Estimates, from a fitted model

Columns: ML-estimated bulk modulus [gigapascals]; ML-estimated energy of formation [eV/atom]; ML-estimated highest phonon frequency [cm⁻¹]
FeZrNbO₆ (P4₂/mnm): 184 -2.8 830
In₀.₅₃₉Nb₂.₉Ta₀.₁Te₄: 74 -0.53 276
Ta₀.₄Zr₀.₆C₀.₉₈: 264 -1.0 657
CePtSn₃: 84 -0.75 195
Mn2.43Fe0.47Sr0.12Al1.98Si2.85Ti0.15O12: 171 -2.9 999
Na₆Sr₂Si₂S₉: 34.3 -1.5 545
ZnBi₂O₄ (I4₁/amd): 58 -1.4 620
Ti₃Si₀.₃Ge₀.₇C₂: 178 -0.9 680